Properties predicted by machine learning for materials that may not exist

At the ML-DFT-r2SCAN level, a largely disordered LaRu electrode on a-HfO2 (remark: a learned potential made the glass; this method failed a lab check) shows a metal gate effective work function of 3.37 eV.

According to ML-DFT-r2SCAN, Al3Mn on amorphous SiO2 (remark: a learned potential made the glass; this method failed a lab check) has a metal gate effective work function of 3.91 eV.

According to ML-DFT-r2SCAN, a La electrode on a-Al2O3 (remark: a learned potential made the glass; this method failed a lab check) has a metal gate effective work function of 3.46 eV.

According to ML-DFT-r2SCAN, a Ta3Cr electrode on a-HfO2 (remark: a learned potential made the glass; this method failed a lab check) has a metal gate effective work function of 3.75 eV.

According to ML-DFT-r2SCAN, a Nb3Ni electrode on a-SiO2 (remark: a learned potential made the glass; this method failed a lab check) has a metal gate effective work function of 4.04 eV.

According to ML-DFT-r2SCAN, a Hf3Pt electrode on a-ZrO2 (remark: a learned potential made the glass; this method failed a lab check) has a metal gate effective work function of 3.67 eV.

According to ML-DFT-r2SCAN, a crystalline Sn electrode on a-ZrO2, interfacial oxygen 7 nm⁻² (remark: a learned potential made the glass; this method failed a lab check) has a metal gate effective work function of 4.65 eV.

At the ML-DFT-r2SCAN level, an AlTa electrode on a-HfO2 (remark: a learned potential made the glass; this method failed a lab check) shows a metal gate effective work function of 3.58 eV.